Surrogate-model predictions

Calculations on the Mg_Si-F_i complex in 4H-SiC with ML-HSE06 (remark: shallow levels aren't counted) yield a transition level for 0/-1 relative to the VBM of 1 eV.